Compound, Theory, Remark, Formation energy [eV/atom]
amorphous Si50Hf39Al11 oxynitride with 40% N, ML-r²SCAN+rVV10, a learned potential made the glass, -2.44